A fitted model's guesses for materials that may not exist (not calculations).

ML-GW (G0W0@r²SCAN) predicts that NiNa2BN2 (space group I4/mmm) has a predicted E_g of 1.52 eV.

ML-HSE06 gives CaAsO3 (space group Pnma) a predicted E_g of 0.71 eV.